| Compound | Space group | Case | Functional | Remark | Result |
|---|---|---|---|---|---|
| WSi₂N₄ monolayer/Ag(111) interface | - | - | ML-r2SCAN+rVV10 with HSE06 band edges | this method failed a lab check | Schottky barrier to the conduction band 0.67 eV |
| Nd2W3O12 | C2/c | - | ML-HSE06 | - | formation enthalpy -2.65 eV per atom |
| Mg2CdO3 | Cc | - | ML-r2SCAN | - | static dielectric constant ε0 7.1 |
| TmMg(100) (Pm3̄m) covered by TaC(100) (Fm3̄m) | - | - | ML-r2SCAN+rVV10 | this method failed a lab check | work of separation (WoS) 2.79 J/m^2 |
| NbP(103) (I4₁md)/Ga₂O₃(011̄2) (R3̄c) interface, lattice match 2 | - | - | ML-r2SCAN+rVV10 with HSE06 band edges | this method failed a lab check | Schottky barrier to the conduction band 0.95 eV |
| AlCo₄K₃NO₁₅P | P4̄2₁m | - | ML-r2SCAN+U | - | effective mass of a hole (m*h) 20.4 m₀ |
| Y₂TaIr₄Ge₃ (yttrium tantalum iridium germanide) | P4̄m2 | - | ML-r2SCAN | - | bulk elastic modulus 180 GPa |
| (1 1 2)-oriented Ru₃Si₈ surface | C2/m | - | ML-r2SCAN | - | surface energy γ 1.51 J/m^2 |
| Pnnm RuP2(001) on I41/amd ThSiO4(100) | - | - | ML-r2SCAN+rVV10 | this method failed a lab check | work of separation (WoS) 1.11 J/m^2 |
| KLaO₂(0001) (R3̄m)/Ta₂O₅(100) (C2/c) | - | - | ML-r2SCAN+rVV10 with HSE06 band edges | - | valence band offset ΔEv (positive if lower in Ta₂O₅) 4.11 eV |
| In₅Sn₃P (indium tin phosphide) | I4̄2m | - | ML-r2SCAN | without LO-TO splitting | highest Γ-point phonon frequency 270 cm^-1 |
| amorphous Te78Bi22 oxide | - | - | ML-r2SCAN | a learned potential made the glass | εs 24.1 |
| ScCo2Ru2 | I4/mmm | - | ML-r2SCAN | - | elastic shear modulus 61 GPa |
| largely disordered AuTl deposited on a-ZrO₂ | - | - | ML-r2SCAN | a learned potential made the glass; this method failed a lab check | metal gate effective work function 4.14 eV |
| Sc₄MoSi₃ (scandium molybdenum silicide) | I4/mcm | - | ML-r2SCAN | - | elastic shear modulus 61 GPa |
| Co₃Nb₅O₃₀Rh₂Sn₅ | Cc | - | ML-HSE06 | - | electronic contribution to the dielectric constant 5.50 |
| Cmce Ga(001) on Pnnm Bi2O2S(110), fit 2 | - | - | ML-r2SCAN+rVV10 with HSE06 band edges | this method failed a lab check | Schottky barrier to the conduction band -0.42 eV |
| TaNi₂/InAlAs₂(001) Schottky junction | - | - | ML-r2SCAN | - | interfacial energy σ 1.01 J/m^2 |
| amorphous Ta₄₁C₄₀H₁₉ (2.004 g/cm3) | - | - | ML-r2SCAN+rVV10 | a learned potential made the glass | Young's modulus 182 GPa |
| Ba₀.₅Pb₀.₅Ti₀.₅Ge₀.₅O₃/PbZrO₃ on PbHf₀.₂₅Sn₀.₇₅O₃(001) | - | - | an ML model of a dielectric-dependent hybrid+SOC | this method failed a lab check | conduction band offset ΔEc (positive if lower in Ba₀.₅Pb₀.₅Ti₀.₅Ge₀.₅O₃) 0.36 eV |
| amorphous Si₀.₈B₀.₁₂Al₀.₀₈O₀.₈₃₄N₀.₇₁₁ | - | - | ML-r2SCAN+rVV10 | a learned potential made the glass | mass density ρm 2.63 g cm⁻³ |
| Ga₃Be deposited on a-ZrO₂ | - | - | ML-r2SCAN | a learned potential made the glass; this method failed a lab check | metal gate effective work function 3.88 eV |
| Be16Cu9Si8Ni3 | R-3 | - | ML-r2SCAN | - | intrinsic resistivity at 300 K 14.2 uOhm cm |
| La2YGaO6 | P21/c | O vacancy | ML-DD-RSH-CAM | further charges may be stable | ε(1+/0) − Ev 4.52 eV |
| HLiMnO₅S | P2₁/c | - | ML-r2SCAN+U | - | estimated VBM–CBM gap 4.37 eV |
| (1 0 0)-oriented AgLi₅O₁₂W₂Y₂ surface | Pmma | - | ML-r2SCAN | - | ionization potential (IP) 4.87 eV |
| Mo₂N(001) (I4₁/amd) covered by YOF(0001) (R3̄m) | - | - | ML-r2SCAN+rVV10 | this method failed a lab check | work of separation (WoS) 0.82 J/m^2 |
| SrPdIn | C2/m | - | ML-r2SCAN | - | formation enthalpy -0.69 eV per atom |
| amorphous 60.5SiO₂·19.1Al₂O₃·12.5Sc₂O₃·7.9SrO | - | - | an ML model of a learned potential | - | ρ_mass 2.80 g cm⁻³ |
| ScIn₃/InP(110) Schottky junction | - | - | ML-r2SCAN with HSE06 band edges | this method failed a lab check | Schottky barrier to the conduction band 0.12 eV |
| Hf₂Cu/AlSb(001) Schottky junction | - | - | ML-r2SCAN with HSE06 band edges | this method failed a lab check | Schottky barrier to the conduction band 0.87 eV |
| LiMg6Ga4P11 | Pbam | - | ML-r2SCAN | - | electronic part of the relative permittivity at the r²SCAN level 9.5 |